Learned estimates of DFT results for possibly hypothetical materials (not calculations).

When Ca2Lu2O5 (space group Ima2) is calculated with ML-r2SCAN, the static dielectric constant κ is 14.3. When melt-quenched amorphous Sn0.81Al0.11In0.08O1.9 is calculated with ML-r2SCAN+rVV10 (remark: a learned potential made the glass), the ρ is 6.36 g/cm3. We ran ML-r2SCAN+U on S3MoO7 (space group P21/m) and found that its E_f is -1.38 eV/atom. We ran ML-r2SCAN and r2SCAN+rVV10 on Al5Ga3CO7 (space group P4_122) and found that its static dielectric constant κ is 9.0. When melt-quenched amorphous Se0.42Ga0.29Sb0.18S0.11 is calculated with ML-r2SCAN+D3 (remark: a learned potential made the glass), the estimated Eg (without band tails) is 1.71 eV. We ran ML-r2SCAN on a Cd3Pd/amorphous ZrO2 gate stack (remark: a learned potential made the glass) and found that its W_sep (unrelaxed) is 0.60 J/m2. When Zn2Au5Cd5 (space group C2/m) is calculated with ML-r2SCAN, the electrical resistivity at 300 K is 8.5 μΩ cm. We ran ML-r2SCAN with HSE06 band edges on the Te self-interstitial (Te_i) in Li4TeO5 (space group P-1) (in the growth that favours it most) (remark: further charges may be stable) and found that its formation energy for EF in the middle of the band gap is 4.71 eV.